Estimated by a model fitted to DFT

crystal, space group, case, theory, remark, result
CaF2, Fm-3m, Al in place of one Ca atom next to Sc in place of one Ca atom, surrogate HSE06, shallow levels aren't counted, transition level above valence band (0/-1) 9.02 eV
HfO2, Pca21, complex of a B_Hf substitution and zirconium replacing a hafnium atom, ML-HSE06, shallow levels aren't counted, transition level above valence band (-1/-2) 5.3 eV
wurtzite AlN, P63mc, Ca at an Al site next to Mn replacing an Al atom, ML-HSE06, shallow levels aren't counted, transition level above valence band (+1/0) 1.17 eV
cubic BN, -, vacancy of N next to interstitial Ni, ML-HSE06, shallow levels aren't counted, "0/-1 level, VBM-referenced 4.5 eV"